Estimates, from a fitted model

Columns: ML-estimated band gap [eV]; ML-estimated thermal conductivity [W/mK]
In0.2Al0.8Sb0.13P0.87 | 1.89 9
ZnCd0.8Mg0.2S2 | 3.07 3.5
LaN0.893O0.047 | 1.43 3.7
Ba1.52In0.48FeSbO6 | 2.08 2.6
RbGaSe2 | 2.71 1.5
NaGaS2 | 3.55 3.5
K2TeS4 | 2.19 1.0
Cd4GeS6Co0.003Ni0.002 | 2.50 1.6